Estimated by a model fitted to DFT

Formula & Theory & Work of separation [J/m^2] \\
\hline
cubic ZrO$_2$(110)/tetragonal CuAlS$_2$(110) & estimated r2SCAN+rVV10 & 1.75 \\